Estimated by a model fitted to DFT

Within estimated r2SCAN+rVV10, P63/mmc Nb2GaC(10-10) on F-43m TmNiSb(110) (remark: this method failed a lab check: work of separation) is found to have a work of separation W_sep of 1.92 J/m^2.